Surrogate-model predictions

Within estimated r2SCAN+rVV10, Tc(101̄0) grown on CaCO₃(101̄4) (remark: this method failed a lab check: work of separation) is found to have an interface separation energy of 0.92 J m-2. TaN(112̄0) [P6̄2m] grown on Al₄CO₄(010) was studied in estimated r2SCAN+rVV10 (remark: this method failed a lab check: work of separation), where its interface separation energy equals 1.31 J m-2. Within estimated r2SCAN+rVV10, Nb(100) grown on V₃Si(100) is found to have an interface separation energy of 4.68 J m-2. Hf₃Si₂(100) grown on cubic C(100) was studied in estimated r2SCAN+rVV10 (remark: this method failed a lab check: work of separation), where its interface separation energy equals 4.76 J m-2. I-42d MgSiAs2(001) on Ibam SiSe2(110) was studied in estimated r2SCAN+rVV10, where its interface separation energy equals 0.34 J m-2. SrCuAs(101̄2) grown on RbPrSe₂(0001) was studied in estimated r2SCAN+rVV10, where its interface separation energy equals 0.4 J m-2. Within estimated r2SCAN+rVV10, MoGe₂(100) grown on IrGe(101) is found to have an interface separation energy of 4 J m-2. Within estimated r2SCAN+rVV10, P-3m1 Ni2In3(01-11) on I4mm BaSrTi2O6(110) [perovskite (100)] (remark: this method failed a lab check: work of separation) is found to have an interface separation energy of 1.03 J m-2. I-42d MgGeAs2(100) on P4mm BaTiO3(110) was studied in estimated r2SCAN+rVV10, where its interface separation energy equals 1.1 J m-2. Lu(0001) grown on YCo₅(0001) was studied in estimated r2SCAN+rVV10, where its interface separation energy equals 4.28 J m-2. Within estimated r2SCAN+rVV10, ZrRu(110) grown on FeSi(110) (remark: this method failed a lab check: work of separation) is found to have an interface separation energy of 4.38 J m-2. Within estimated r2SCAN+rVV10, P-6m2 WC(11-20) on P63/mcm Ti5Si3(0001) is found to have an interface separation energy of 4.29 J m-2. Within estimated r2SCAN+rVV10, TbZn(100) grown on TlAgTe(001) (remark: this method failed a lab check: work of separation) is found to have an interface separation energy of 2.15 J m-2. Within estimated r2SCAN+rVV10, Ag₂GeS₃(010) grown on GaSe(0001) [P6₃/mmc] is found to have an interface separation energy of 0.29 J m-2. Al₃Sc(111)/rutile-type MgF₂(101) was studied in estimated r2SCAN+rVV10 (remark: this method failed a lab check: a work of adhesion's change between two substrates), where its work of interfacial separation per unit area equals 0.78 J m-2. Within estimated r2SCAN+rVV10, Cr₃Si(100) grown on AuSn₄(010) is found to have an interface separation energy of 2.52 J m-2. Ru(101̄1) grown on BaBr₂(001) was studied in estimated r2SCAN+rVV10 (remark: this method failed a lab check: work of separation), where its interface separation energy equals 0.91 J m-2. Within estimated r2SCAN+rVV10, Hf₃Te₂(001) grown on Sn(110) is found to have an interface separation energy of 0.41 J m-2. Within estimated r2SCAN+rVV10, R-3m NaHF2(11-20) on P-3m1 BaMg2As2(0001) is found to have an interface separation energy of 0.67 J m-2. Ta₃Al₂C(110) grown on HfS₃(001) was studied in estimated r2SCAN+rVV10 (remark: this method failed a lab check: work of separation), where its interface separation energy equals 2.22 J m-2. Within estimated r2SCAN+rVV10, SiC(110) [F4̄3m] grown on Bi₂GeTe₄(0001) is found to have an interface separation energy of 0.69 J m-2. P4/mmm NbRu(101) on Pmmn TaNi3(001) was studied in estimated r2SCAN+rVV10, where its interface separation energy equals 4.67 J m-2. Within estimated r2SCAN+rVV10, ZnSnF₆(011̄2) grown on FeSe₂(001) is found to have an interface separation energy of 0.81 J m-2. Within estimated r2SCAN+rVV10, VH₂(110) grown on HfS₃(001) (remark: this method failed a lab check: work of separation) is found to have an interface separation energy of 1.21 J m-2.